Crystal & Space group & Method & Result \\
\hline
SrSiGeSb$_{2}$S$_{8}$ & P$\bar{1}$ & ML-HSE06 with spin-orbit coupling where it matters, averaged at 300 K, over all directions & average hole effective mass (HSE06) 1.77 m_e \\
Zn$_{2}$TiO$_{4}$ & C2/m & ML-r²SCAN & m$_{h}$* 1.68 m_e \\
SnGe$_{7}$I$_{8}$Br$_{8}$ & P1 & ML-r2SCAN+rVV10 & m$_{h}$* 1.42 m_e \\
K$_{3}$Ho(PO$_{4}$)$_{2}$ & P2$_{1}$/m & ML-r²SCAN & m$_{h}$* 10.0 m_e \\
serrabrancaite (MnPO$_{4}$·H$_{2}$O) & - & ML-r2SCAN+U & m$_{h}$* 5.3 m_e \\
RbHgCeSe$_{3}$ & Cmcm & ML-r2SCAN+rVV10 & m$_{h}$* 22.9 m_e \\
Mg2Sn5Se12 & P2/m & ML-r²SCAN & m$_{h}$* 1.00 m_e \\
CsRhF$_{5}$ & C2/c & ML-r²SCAN & m$_{h}$* 9.0 m_e \\
Cs2Dy2Ga3Au3S14 & P3 & ML-r2SCAN+rVV10 & m$_{h}$* 4.3 m_e \\
Li$_{6}$Zr$_{3}$Zn$_{3}$Ga$_{4}$S$_{18}$ & Pmn2$_{1}$ & ML-r2SCAN, averaged at 300 K, over all directions & ⟨m$_{h}$*⟩ 1.53 m_e \\
BaY4Si5O17 & P3m1 & ML-r²SCAN & m$_{h}$* 8.0 m_e \\
Mg3AsN & Pm-3m & ML-r²SCAN & m$_{h}$* 0.53 m_e \\
ordered Cs$_{0.375}$Rb$_{0.125}$K$_{0.5}$Cl & R$\bar{3}$m, No. 166 & ML-HSE06 with spin-orbit coupling where it matters, averaged at 300 K, over all directions & average hole effective mass (HSE06) 4.0 m_e \\
Nb3TeIBr3Cl3 & P3m1 & ML-r2SCAN+rVV10 & m$_{h}$* 8.6 m_e \\
CsBiCuCl5 & C2/c & ML-r2SCAN+rVV10 & m$_{h}$* 5.7 m_e \\
WOBr4 & I-43d & ML-r²SCAN & m$_{h}$* 2.34 m_e \\